Surrogate-model predictions

compound, method, remark, result
Pt(001) on N-ended TaN(11−21) (ε-TaN structure), estimated r2SCAN+rVV10, "this method has passed no lab check, and failed one on pairs that react", work of separation (WoS) 3.55 J m⁻²
P63/mmc Ho(0001) on C2/m CoGe(100), estimated r2SCAN+rVV10, -, work of interfacial separation 3.6 J m⁻²
KAuO2 (001)/AlGaN2 (010) [wurtzite (10-10)] interface, estimated r2SCAN+rVV10, -, work of interfacial separation 0.39 J m⁻²
TeO2 (101)/RbCl (100) interface, estimated r2SCAN+rVV10, -, work of interfacial separation 0.41 J m⁻²
cubic C (110)/Pb3O4 (100) interface, estimated r2SCAN+rVV10, -, work of interfacial separation 2.32 J m⁻²
Ru2B3 (10-12)/HfIr3 (100) interface, estimated r2SCAN+rVV10, -, work of interfacial separation 5.57 J m⁻²
cubic La (110)/Ir3Si (110) interface, estimated r2SCAN+rVV10, -, work of interfacial separation 4.48 J m⁻²
LiTl (111)/CuAl2 (110) interface, estimated r2SCAN+rVV10, -, work of interfacial separation 1.75 J m⁻²
I4/mmm ZrH2(112) on P4/mmm CoPt(100), estimated r2SCAN+rVV10, -, work of interfacial separation 3.32 J m⁻²
TiO2 (001) (brookite structure) with a Bi (0001) overlayer, estimated r2SCAN+rVV10, this method failed a lab check: a work of adhesion's change between two substrates, work of separation (WoS) 0.32 J m⁻²
Mo (100)/TaB2 (10-12) interface, estimated r2SCAN+rVV10, -, work of interfacial separation 5.84 J m⁻²
RuAl (100)/V3Sb (100) interface, estimated r2SCAN+rVV10, -, work of interfacial separation 5.64 J m⁻²